BaBi2O4 (C2/m), Sr on Bi's site by ML-HSE06 (remark: further charges may be stable) -> charge-state transition level (1+/0) referenced to the VBM 0.87 eV
AlSiP (P3m1), S-for-P substitution (S_P) by ML-DD-RSH-CAM (remark: further charges may be stable) -> charge-state transition level (1+/0) referenced to the VBM 1.70 eV
ringwoodite (Mg2SiO4), C-for-O substitution (C_O) by ML-HSE06 (remark: further charges may be stable) -> charge-state transition level (1+/0) referenced to the VBM 2.90 eV
Ba3Sn2P4 (barium tin phosphide) (P21/c), N-for-P substitution (N_P) by ML-HSE06 (remark: further charges may be stable) -> charge-state transition level (1+/0) referenced to the VBM 0.10 eV
WTe2 (P63/mmc), I on Te's site by ML-HSE06 (remark: further charges may be stable) -> charge-state transition level (1+/0) referenced to the VBM 1.05 eV
ScOF (P21/c), Hf on Sc's site by ML-HSE06 (remark: further charges may be stable) -> charge-state transition level (1+/0) referenced to the VBM 5.72 eV
CuMgInTe3 (I-42d), Te vacancy by ML-r²SCAN with HSE06 band edges (remark: further charges may be stable) -> charge-state transition level (1+/0) referenced to the VBM 0.26 eV
BaAu2O4 (barium gold oxide) (I41/a), Eu-for-Ba substitution (Eu_Ba) by ML-DD-RSH-CAM (remark: further charges may be stable) -> charge-state transition level (1+/0) referenced to the VBM 1.95 eV
MgZn3O4 (Pmn21), Al on Zn's site by ML-r²SCAN with HSE06 band edges (remark: further charges may be stable) -> charge-state transition level (1+/0) referenced to the VBM 3.16 eV
AgCuCdSiS4 (I-4), N-for-S substitution (N_S) by ML-r²SCAN with HSE06 band edges (remark: further charges may be stable) -> charge-state transition level (1+/0) referenced to the VBM 0.22 eV
YZn3N3 (yttrium zinc nitride) (P63/mmc), Zr-for-Y substitution (Zr_Y) by ML-DD-RSH-CAM (remark: further charges may be stable) -> charge-state transition level (1+/0) referenced to the VBM 2.08 eV
SH5 (C2), Cl on H's site by ML-HSE06 (remark: further charges may be stable) -> charge-state transition level (1+/0) referenced to the VBM 1.69 eV
Mg2HgZnSe4 (I-42m), Co on Mg's site by ML-r²SCAN+rVV10 with HSE06 band edges (remark: further charges may be stable) -> charge-state transition level (1+/0) referenced to the VBM 0.24 eV
Mg4ZrN4 (magnesium zirconium nitride) (P-1), Nb-for-Zr substitution (Nb_Zr) by ML-r²SCAN with HSE06 band edges (remark: further charges may be stable) -> charge-state transition level (1+/0) referenced to the VBM 2.40 eV
NdOCl (P4/nmm), Zr on Nd's site by ML-HSE06 (remark: further charges may be stable; 4f levels left out) -> charge-state transition level (1+/0) referenced to the VBM 4.59 eV
pyrite-type SiN2, O-for-N substitution (O_N) by ML-HSE06 (remark: further charges may be stable) -> charge-state transition level (1+/0) referenced to the VBM 1.70 eV
ordered Mg0.5Zn0.5Se (Cm), Sc-for-Mg substitution (Sc_Mg) by ML-r²SCAN+rVV10 with HSE06 band edges (remark: further charges may be stable) -> charge-state transition level (1+/0) referenced to the VBM 2.64 eV
pyrochlore In2Ge2O7, Sn-for-In substitution (Sn_In) by ML-HSE06 (remark: further charges may be stable) -> charge-state transition level (1+/0) referenced to the VBM 3.11 eV
Sc6Ni3SnSe14 (scandium nickel tin selenide) (Amm2), interstitial Ni (Ni_i) by ML-r²SCAN with HSE06 band edges (remark: further charges may be stable) -> charge-state transition level (1+/0) referenced to the VBM 0.92 eV
CuAlTeS (I212121), Si-for-Al substitution (Si_Al) by ML-HSE06 (remark: further charges may be stable) -> charge-state transition level (1+/0) referenced to the VBM 1.51 eV
stannite-type Cu2HgSnS4, Sb-for-Sn substitution (Sb_Sn) by ML-r²SCAN with HSE06 band edges (remark: further charges may be stable) -> charge-state transition level (1+/0) referenced to the VBM 0.64 eV
InP (F-43m), Cr on In's site by ML-r²SCAN+rVV10 with HSE06 band edges (remark: further charges may be stable) -> charge-state transition level (1+/0) referenced to the VBM 0.39 eV
SrSnO3 (strontium tin oxide) (Pnma), Zn-for-Sn substitution (Zn_Sn) by ML-HSE06 (remark: further charges may be stable) -> charge-state transition level (1+/0) referenced to the VBM 0.59 eV
CP2O7 (C2/c), N on C's site by ML-r²SCAN with HSE06 band edges (remark: further charges may be stable) -> charge-state transition level (1+/0) referenced to the VBM 2.05 eV